amorphous 82.4ZrO2-9.4Ta2O5-8.2Al2O3 (mol%) by ML-r²SCAN+rVV10 (remark: a learned potential made the glass) -> formation energy per atom -3.5 eV atom⁻¹
(10-11)-oriented La6CoIn2 surface (No. 189) by ML-RPBE -> DFT (RPBE) adsorption energy for N* -2.3 eV
WNi4 on InAlP2(001) by ML-r²SCAN -> interfacial energy γ 0.2 J/m2
CaMnF6 (No. 148) by ML-r²SCAN+U -> hole effective mass 12 mₑ
SrAlIO6 (No. 149), fluorine-on-oxygen substitution by ML-DD-RSH-CAM (remark: further charges may be stable) -> transition level ε(+/0) measured from the VBM 4.8 eV
copper aluminum diselenide (110) on top of Ag2GeS3 (100) by ML-r²SCAN+rVV10 (remark: this method failed a lab check) -> work of separation 0.4 J/m2
Ga(NH3)2F3 (No. 12) by ML-HSE06 -> estimated electronic band gap 7.1 eV
RuB2 on O-terminated diamond(001) by ML-r²SCAN with HSE06 band edges (remark: this method failed a lab check) -> Schottky barrier Φ_n 3.1 eV